{"compound": "AuZn on diamond(111)", "method": "ML-r2SCAN with HSE06 band edges", "remark": "this method failed a lab check", "Schottky barrier Φn [eV]": 4.30}
{"compound": "Mo3SiC2(10-10)", "space_group": "P63/mmc", "method": "ML-r2SCAN meta-GGA", "surface energy γ [J/m²]": 1.72}